Estimated by a model fitted to DFT

Crystal & Symmetry & System & Functional & Result \\
\hline
wurtzite GaN & - & extra, interstitial chromium atom beside germanium substituting for gallium & ML-estimated HSE06 & pair binding energy (Ge_Ga(+1) + Cr_i(+1) → Ge_Ga–Cr_i(+2)) -0.46 eV \\
3C-SiC & F-43m & N substituting for C immediately neighbouring an interstitial K atom & ML-estimated HSE06 & fixed-charge binding energy for N_C(+1) + K_i(+1) + 2 e⁻ → N_C–K_i(0) -0.16 eV \\